Machine-learning estimates, not calculations

estimated HSE06 run on m-ZrO2, defect pair of a chromium interstitial and a chlorine-on-oxygen substitution finished: association energy for Cl(O)³⁺ + Cr(i)³⁺ → (Cl(O)-Cr(i))⁶⁺ (isolated defects minus complex) = -1.31 eV
surrogate HSE06 run on 2H-MoS2, defect pair of a copper interstitial and a gallium-on-sulfur substitution finished: association energy for Ga(S)⁻ + Cu(i)⁺ → (Ga(S)-Cu(i))⁰ (isolated defects minus complex) = 0.79 eV